Within ML-r2SCAN, Ca3Rh2In in Immm is found to have a bare plasma frequency ω_pl of 3.68 eV.
Within ML-r2SCAN, Ca4FePt3 in P4/mmm is found to have a bare plasma frequency ω_pl of 3.04 eV.
Sc3Ga2Zr2 in Cmmm was studied in ML-r2SCAN, where its bare plasma frequency ω_pl equals 2.73 eV.
Pd2FeSb in P21/m was studied in ML-r2SCAN, where its bare plasma frequency ω_pl equals 3.73 eV.
SiMnZn2 in P4/mmm was studied in ML-r2SCAN, where its bare plasma frequency ω_pl equals 4.81 eV.
Hf6IrC4 in Cmcm was studied in ML-r2SCAN, where its bare plasma frequency ω_pl equals 2.94 eV.
Nb7B2Ru2Pt in Pmc21 was studied in ML-r2SCAN, where its bare plasma frequency ω_pl equals 2.40 eV.
Ti2Hg2Zn in I4/mmm was studied in ML-r2SCAN, where its bare plasma frequency ω_pl equals 4.10 eV.
Within ML-r2SCAN, Ca12Th2Ga15As7 in Amm2 is found to have a bare plasma frequency ω_pl of 2.18 eV.
Within ML-r2SCAN, Ti2Fe3Al in R-3m is found to have a bare plasma frequency ω_pl of 3.40 eV.
Within ML-r2SCAN, Ca3Hf2Zr8Mn2Sn9Rh14 in P1 is found to have a bare plasma frequency ω_pl of 1.53 eV.
ZrInBi2Pt3 in Pnma was studied in ML-r2SCAN, where its bare plasma frequency ω_pl equals 3.30 eV.